Estimates only: a machine-learned model predicted what each named method would give, and no value below is a calculation or measurement. Some random noise has been added.

Using estimated DFT-r2SCAN, we find that the impurity-modified work of separation for the Pd(111)/ZrO<sub>2</sub>(110) (polar orthorhombic hafnia structure) interface after the addition of H at a dose of 1.3e15 cm^-2 (remark: not checked against measurements) is 1.0 J/m^2.
Property: work of separation (relaxed, with the impurity staying on whichever surface gives the lower energy); system: Li<sub>2</sub>CO<sub>3</sub>(001) (zabuyelite type) coated with Ir(001), with C at 2/3 monolayer coverage at the boundary (remark: not checked against measurements); estimated DFT-r2SCAN value: 0.1 J/m^2.
In the estimated DFT-r2SCAN description of Cr(110) deposited over 0.83 ML of P on TaN-terminated TaN(11-21) (ε-TaN structure) (remark: not checked against measurements), the work of separation after relaxation is about 1.94 J/m^2.
For the interfacial work of separation (both surfaces relaxed, impurity retained by the one that binds it more strongly) of LaScO<sub>3</sub>(100) (orthorhombic perovskite type) covered first with S at 7.7 atoms per nm² and then with NiAl(110) (remark: this method failed a lab check: a work of adhesion's change between two substrates), estimated r²SCAN+rVV10 yields 0.9 J/m^2.
For reference, the estimated r²SCAN+rVV10 work of separation for a film of Nb(110) on LiF(110) (rock salt type) with 7.5e14 atoms/cm² of H at the interface (remark: this method failed a lab check: a work of adhesion's change between two substrates) is 0.7 J/m^2.
Note on an interface holding 7.6e14 atoms/cm² of S between W(110) and CaZrO<sub>3</sub>(001) (orthorhombic perovskite type) (remark: this method failed a lab check: a work of adhesion's change between two substrates): work of separation (relaxed, with the impurity staying on whichever surface gives the lower energy) with estimated r²SCAN+rVV10 is about 0.5 J/m^2.
Here the relaxed separation work for a layer of TiN(001) on a substrate of Zr-terminated ZrB<sub>2</sub>(0001) (aluminium diboride type) with an amount of B equivalent to 0.14 ML sandwiched between them (remark: this method has passed no lab check, and failed one on pairs that react) is given by estimated r²SCAN+rVV10 as 3.0 J/m^2.
For reference, the estimated r²SCAN+rVV10 relaxed separation energy per unit area for the Zn(0001)/TiO<sub>2</sub>(110) (rutile structure) junction incorporating an amount of B equivalent to 0.38 ML (remark: this method failed a lab check: a work of adhesion's change between two substrates) is 0.7 J/m^2.
The estimated r²SCAN+rVV10 functional places the relaxed separation work for MoSi<sub>2</sub>(110) (molybdenum disilicide type) coated with Zn(0001), with a sheet density of 1.4e15 H atoms per cm² at the boundary (remark: this method has passed no lab check, and failed one on pairs that react) at about 0.96 J/m^2.
Applied to the Ni(111)-on-Ti-terminated Ti<sub>3</sub>AlC<sub>2</sub>(0001) (312 MAX type) interface carrying a sheet density of 7.7e14 Cl atoms per cm² (remark: this method has passed no lab check, and failed one on pairs that react), estimated r²SCAN+rVV10 gives the relaxed separation energy per unit area as 1.3 J/m^2.
